Neural-network predictions (not calculations):

compound, symmetry, case, functional, remark, result
sodium strontium orthoborate (NaSrBO3), P21/c, Zn at the Sr position, ML-DD-RSH-CAM, further charges may be stable, (0/-1) charge transition level above the VBM 6.46 eV
1L-MoS2/IrTe2, -, -, ML-r2SCAN+rVV10, -, rigid work of separation 0.30 J/m2
Ti4Sr3Ba3(102) slab, P-4m2, -, ML-r2SCAN, -, WF 2.54 eV
Pb(001) bonded to ZnO(11−20), -, -, ML-r2SCAN+rVV10 with HSE06 band edges, -, n-type Schottky barrier -0.06 eV
trifluorosulfonium tetrafluoroborate ((SF3)(BF4)), F23, -, ML-optB86b-vdW, -, E_form -2.28 eV per atom
CuZrTe, P4/nmm, -, ML-r2SCAN, -, bulk resistivity at room temperature 45.1 μΩ-cm
RaZr8Sc2In2O23, I41md, -, ML-r2SCAN+rVV10, without LO-TO splitting, ω_max(Γ) 762 cm-1
"Cu2ZnSnS4(100)/GaAs(100) interface, fit 2", -, -, ML-r2SCAN+rVV10 with HSE06 band edges, -, valence band step from the substrate to the film -0.24 eV